Machine-learning estimates, not calculations

At the ML-estimated r2SCAN+rVV10 level, a hexagonal Co(0001)/TlSe(211) stack (remark: this method failed a lab check: work of separation) shows a work of separation (WoS) of 2 J/m^2.

According to ML-estimated r2SCAN+rVV10, a HfMo$_2$(111)/Sr$_2$Si(100) stack (remark: this method failed a lab check: work of separation) has a work of separation (WoS) of 2.1 J/m^2.

According to ML-estimated r2SCAN+rVV10, a TiW(110) [bcc (110)]/TiC(100) stack has a work of separation (WoS) of 4.3 J/m^2.

According to ML-estimated r2SCAN+rVV10, Pm-3m ThRh3(111) on P-3m1 Sb2Te(0001) has a work of separation (WoS) of 2.4 J/m^2.

According to ML-estimated r2SCAN+rVV10, a NbRh$_3$(110)/Ta$_3$AlC$_2$(0001) stack has a work of separation (WoS) of 5.7 J/m^2.

According to ML-estimated r2SCAN+rVV10, a TmIn$_3$(110)/Ag(100) stack has a work of separation (WoS) of 1.8 J/m^2.

According to ML-estimated r2SCAN+rVV10, a LiTa$_3$O$_8$(010)/SrCaSi(100) stack has a work of separation (WoS) of 1.6 J/m^2.

According to ML-estimated r2SCAN+rVV10, a Nb$_5$Te$_4$(100)/CaZn$_2$As$_2$(0001) stack (remark: this method failed a lab check: work of separation) has a work of separation (WoS) of 0.3 J/m^2.

At the ML-estimated r2SCAN+rVV10 level, I4/mmm Hf3Te2(001) on Ibam SiS2(110) (remark: this method failed a lab check: work of separation) shows a work of separation (WoS) of 0.2 J/m^2.

According to ML-estimated r2SCAN+rVV10, Fd-3m LaNi2(111) on I4/mmm NbGa3(001) has a work of separation (WoS) of 2.4 J/m^2.

At the ML-estimated r2SCAN+rVV10 level, a Ca$_2$Nb$_2$O$_7$(110)/BaTiF$_6$(10-10) stack shows a work of separation (WoS) of 0.4 J/m^2.

According to ML-estimated r2SCAN+rVV10, a Zr$_2$InN(0001)/Os(10-11) stack has a work of separation (WoS) of 5.7 J/m^2.

According to ML-estimated r2SCAN+rVV10, a Sr$_2$SnS$_4$(100)/cubic CdSe(110) stack has a work of separation (WoS) of 0.8 J/m^2.

At the ML-estimated r2SCAN+rVV10 level, a TiB$_2$(10-12)/Ti(10-11) stack shows a work of separation (WoS) of 5.7 J/m^2.

At the ML-estimated r2SCAN+rVV10 level, a ZrB$_2$(10-11)/monoclinic Ga$_2$O$_3$(100) stack (remark: this method failed a lab check: work of separation) shows a work of separation (WoS) of 1.2 J/m^2.

At the ML-estimated r2SCAN+rVV10 level, a HgCdO$_2$(100)/MgGeP$_2$(110) stack shows a work of separation (WoS) of 1.4 J/m^2.

At the ML-estimated r2SCAN+rVV10 level, Cmcm HfTe5(010) on R-3m GaGeTe(0001) (remark: this method failed a lab check: work of separation) shows a work of separation (WoS) of 0.2 J/m^2.

At the ML-estimated r2SCAN+rVV10 level, a Mo$_3$Ge(100)/VH$_2$(111) stack shows a work of separation (WoS) of 3 J/m^2.

According to ML-estimated r2SCAN+rVV10, a ScAl$_3$C$_3$(0001)/LiNbO$_2$(0001) stack has a work of separation (WoS) of 2.5 J/m^2.

According to ML-estimated r2SCAN+rVV10, a Ru(0001)/BeTe(111)B stack (remark: this method failed a lab check: work of separation) has a work of separation (WoS) of 1.9 J/m^2.

According to ML-estimated r2SCAN+rVV10, a TiSi$_2$(001) (Cmcm)/Sr$_4$P$_2$O(001) stack (remark: this method failed a lab check: work of separation) has a work of separation (WoS) of 0.9 J/m^2.

According to ML-estimated r2SCAN+rVV10, F-43m AlSb(100) on P4/nmm BiOI(001) has a work of separation (WoS) of 0.3 J/m^2.

At the ML-estimated r2SCAN+rVV10 level, a Rh(111)/BaCu$_2$S$_2$(101) stack (remark: this method failed a lab check: work of separation) shows a work of separation (WoS) of 2.1 J/m^2.

According to ML-estimated r2SCAN+rVV10, an YPt$_2$(111)/Ag$_2$SeO$_4$(001) stack (remark: this method failed a lab check: work of separation) has a work of separation (WoS) of 2.8 J/m^2.

According to ML-estimated r2SCAN+rVV10, a Cu$_3$Ge(100)/CuAu(110) stack has a work of separation (WoS) of 2.6 J/m^2.

At the ML-estimated r2SCAN+rVV10 level, a Cu$_3$Sn(100)/Tc(10-10) stack shows a work of separation (WoS) of 3.5 J/m^2.

According to ML-estimated r2SCAN+rVV10, a Pt(111)/BP(100) stack (remark: this method failed a lab check: work of separation) has a work of separation (WoS) of 4.4 J/m^2.

According to ML-estimated r2SCAN+rVV10, the Be(0001)/NiSi(011) interface (remark: this method has passed no lab check, and failed one on pairs that react) has an interfacial cleavage energy of 2.7 J/m^2.

According to ML-estimated r2SCAN+rVV10, P-3m1 PtTe2(0001) on Pnma Pt2Ge3(100) has a work of separation (WoS) of 1.2 J/m^2.

According to ML-estimated r2SCAN+rVV10, Pm-3m VIr3(110) on P42/mnm SnO2(110) (remark: this method failed a lab check: work of separation) has a work of separation (WoS) of 2 J/m^2.

At the ML-estimated r2SCAN+rVV10 level, a Cu(100)/MgIn$_2$S$_4$(100) stack (remark: this method failed a lab check: work of separation) shows a work of separation (WoS) of 1.4 J/m^2.

At the ML-estimated r2SCAN+rVV10 level, a FeAl$_3$Si$_2$(001)/Sr$_3$P$_4$(100) stack (remark: this method failed a lab check: work of separation) shows a work of separation (WoS) of 1.8 J/m^2.